Estimates, from a fitted model

# ML-estimated effective electron mass [m₀]; ML-estimated average atomic volume [Å³]; ML-estimated thermal conductivity [W/(m K)]
mercury gallium telluride (HgGa2Te4) | 0.137, 31.0, 1.3
potassium lanthanum antimonide (K6LaSb3) | 0.319, 38.8, 0.8
barium calcium titanium oxide (Ba0.87Ca0.13TiO3) | 0.84, 12.70, 3.2
strontium technetium arsenide (SrTc2As6) | 0.96, 20.2, 2.8
potassium silver palladium chloride (K2Ag3PdCl9) | 3.16, 25.7, 0.49
RbCuSb [P63/mmc] | 0.205, 31.2, 3.9
C2CdS4 | 1.30, 20.4, 1.7
PdGe0.25Sn0.75S4 | 0.70, 21.5, 7.6
As2GaPr | 0.175, 22.8, 2.4
InAs0.45Sb0.55 [F-43m] | 0.0175, 31.1, 7.7
rubidium cesium chloride (RbCs2Cl3) | 0.479, 35.7, 0.75
rubidium mercury arsenide (RbHgAs) [P63/mmc, no. 194] | 0.0449, 31.6, 1.4
Gd3In0.8Fe1.2Al3O12 | 9.5, 11.28, 3.0
LiIn5Cu3S11 | 0.259, 20.6, 1.8
Ho6O19S3Sr | 0.89, 12.47, 2.4
KMnTe6Bi2Sb | 0.356, 32.6, 0.69